Predictions of a model fitted to DFT for known or invented materials (not first-principles results)

At the ML-DFT-HSE06 level, Cl on O's site in Fe6TeO12 in R-3 (remark: further charges may be stable) shows a transition level above valence band (+1/0) of 3.04 eV.